Estimates, from a fitted model

For each compound: ML-estimated melting point T_m [kelvins]; ML-estimated tensile modulus [GPa]; ML-estimated coefficient of thermal conductivity [W/(cm K)]; ML-estimated hardness [GPa]; ML-estimated isotropic shear modulus [gigapascals]
stannic chloride (C2/c, monoclinic), 290 11.9 0.0118 0.57 4.61
AlBr4I, 390 11.7 0.0067 0.83 4.57
AsCoCu, 1200 120 0.101 3.56 44.7
CsSe0.95O0.05CN (Pnma, orthorhombic), 500 12.0 0.0087 0.94 4.68
Gd0.98Ba0.02, 1500 52 0.063 0.62 21.1
I2Lu2Si (R-3m, rhombohedral), 1500 42.5 0.0172 2.44 16.4
Nb3N4, 2200 419 0.125 16.7 170
Al2FH5, 870 98 0.094 4.90 45.2
EuIr, 1700 89 0.108 2.41 34.3
Br3ErI6Rh2, 750 21.0 0.0076 1.10 8.2
Sn3Sr (Pm-3m, cubic), 950 55 0.171 1.16 20.2
Ni5Ti4, 1400 119 0.073 7.2 41.4
Ir0.67Co0.33O2, 1600 227 0.307 13.4 84
As3Ru7 (P63mc, hexagonal), 1700 214 0.0406 7.2 79
H2LiN13Si9, 1800 241 0.143 17.5 99
O9Sb2Sr4, 2200 142 0.0211 5.4 56